{"formula": "Ba2CaTi3Sn2GeO15", "sg": "R3m", "xc": "ML-r²SCAN shifted to the HSE06 gap", "refractive index at 589 nm (along c)": 2.09}
{"formula": "monoclinic Cu3Ga5Be10Mg2Te20", "sg": "Cc", "xc": "ML-r²SCAN+rVV10 shifted to the HSE06 gap", "refractive index at 589 nm (along c)": 3.23}
{"formula": "rhombohedral SnMnY2O6", "sg": "R-3m", "xc": "ML-r²SCAN+U shifted to the HSE06 gap", "refractive index at 589 nm (along c)": 1.99}
{"formula": "triclinic Mo2CeSr2ClO8", "sg": "P-1", "xc": "ML-r²SCAN+U shifted to the HSE06 gap", "refractive index at 589 nm (along c)": 2.21}